Wherever a method is named below, the value is a machine-learned estimate of what it would give, not a calculation or measurement. Some random noise has been added.

The entry for the Li interstitial held at a monovacancy with two Bi substituted in its first shell in germanium records the ML-predicted HSE06 sequential binding energy (energy with which the preformed neutral cluster holds one further neutral interstitial) as 1.1 eV.
In the ML-predicted HSE06 description of substitutional Hf adjacent to a single Ag interstitial in Si (Fd-3m), the binding energy (neutral pair relative to its separate neutral parts, positive if bound) is 1.92 eV.
In the ML-predicted HSE06 description of a vacancy whose nearest neighbours include two Se and two B in Ge (remark: all defects neutral), the total cluster binding energy is 4.9 eV.
The table lists the ML-predicted r2SCAN dopant segregation energy (positive if the dopant prefers the semiconductor interior to every interface site) for V3Rh on SiGe(001) with an extra N atom between lattice sites at the interface (remark: an idealized interface) as -2.1 eV.
Method: ML-predicted r2SCAN; property: work of separation (relaxed, with the impurity staying on whichever surface gives the lower energy); structure: the Cr(110)/SrF2(111) (fluorite structure) interface after the addition of 12.2 atoms/nm² of S (remark: not checked against measurements); value: 0.0 J/m2.
Density functional theory with ML-predicted HSE06 puts the complex binding energy (sum of the two neutral formation energies minus that of the neutral pair) for a complex of a single Ta interstitial and substitutional Ba at nearest-neighbour separation in germanium at 2.6 eV.
The table lists the ML-predicted HSE06 neutral-pair binding energy for the Sc-on-Si substitution directly beside interstitial Zn in SiGe, ordered as zinc blende (the real alloy is random) as about 3.2 eV.
The ML-predicted r2SCAN prediction for the segregation energy per dopant atom of one Sb atom in place of a host Ge atom at the buried interface of Zr2Si-covered Ge(111) (remark: an idealized interface) is -1.6 eV.
The ML-predicted r2SCAN+rVV10 functional places the work of separation (relaxed separated slabs minus the joined interface, per unit area, with the impurity on its preferred side) for Ce(001) in contact with Ta2C(01-12) (anti-CdI2 structure) across an interface containing C at 2.7 atoms per nm² (remark: this method has passed no lab check, and failed one on pairs that react) at about 3.54 J/m².
[ML-predicted HSE06] The interstitial detachment energy (cost of moving the added interstitial far from the cluster, all species neutral) for F at an interstitial site added to a vacancy decorated with one B on adjacent substitutional sites in Si (Fd-3m) is 3.2 eV.
Result for the Co_i defect captured by a vacant In site in crystalline InGaZnO4, with Ga and Zn ordered in rows (remark: all defects neutral), ML-predicted HSE06 level, defect-defect binding energy: 7.44 eV.
Within the ML-predicted r2SCAN approximation, the interface segregation energy (referenced to the dopant inside the semiconductor, negative if the best interface site attracts it) for Bi on the Ge sublattice at the interface of Pd on Ge(001) (remark: an idealized interface) takes the value -1.5 eV.
Question: For an interface holding 4.2 atoms of N per square nanometre between Ni(111) and rock salt-type TaN(001) (remark: this method has passed no lab check, and failed one on pairs that react), what is the interfacial work of separation in ML-predicted r2SCAN+rVV10? Answer: 3.4 J/m2.
Method: ML-predicted HSE06; property: binding energy (separated minus paired, all defects neutral); structure: a defect pair in monolayer WSe2 with Ga at a site normally held by W next to one Na atom in place of a host W atom; value: about 0.96 eV.
According to ML-predicted HSE06, the pair binding strength (energy by which the neutral pair lies below its separate neutral constituents) for substitutional Au on the Si site with the P-on-Si substitution as its nearest neighbour in SiGe, ordered as zinc blende (the real alloy is random) equals 1.1 eV.
Result for a defect pair in fluorite CaF2 with the Ti interstitial next to C at a site normally held by F (remark: all defects neutral), ML-predicted HSE06 level, defect-pair binding energy: about 5.8 eV.
For In on a host lattice site at the interface that Ge(001) forms with amorphous HfO2 (remark: an idealized interface; a learned potential made the glass), the segregation energy (best interface site versus semiconductor bulk, negative values favour pile-up) at the ML-predicted r2SCAN level of theory is -1.00 eV.
According to ML-predicted HSE06, the neutral-pair binding energy for Y at a site normally held by Ce paired with the W interstitial at nearest-neighbour distance in fluorite CeO2 equals 0.8 eV.
